Calculated results with some random noise added

approximate r2SCAN predicts that interstitial Cu, q = +2 in In2O3 (bixbyite, unpaired electrons: 1) has a migration energy (in all three dimensions) of 0.63 eV.

approximate r2SCAN predicts that the interstitial Br atom, q = -1 in GaAs (space group F-43m) (zinc-blende) has a migration barrier (in all three dimensions) of 0.58 eV.

approximate r2SCAN predicts that mobile interstitial Pt in the 0 charge state in wurtzite GaN has a migration energy (within the (0 0 1) plane) of 1.14 eV.

approximate r2SCAN predicts that the interstitial S atom with charge 0 in zinc-blende BAs has a diffusion barrier (in all three dimensions) of 1.71 eV.